According to ML-r²SCAN, GaCaGe (space group P63/mmc) has a universal anisotropy index (5G_V/G_R + K_V/K_R − 6) of 0.55.

At the ML-r²SCAN level, Cu5Al3 (space group Cmmm) shows a universal anisotropy index (5G_V/G_R + K_V/K_R − 6) of 8.2.

At the ML-r²SCAN level, Mg6Sc3Nb3InRh9 (space group Cmmm) shows a universal anisotropy index (5G_V/G_R + K_V/K_R − 6) of 0.31.

At the ML-r²SCAN level, Tl2O5Se (space group C2/m) shows a universal anisotropy index (5G_V/G_R + K_V/K_R − 6) of 3.4.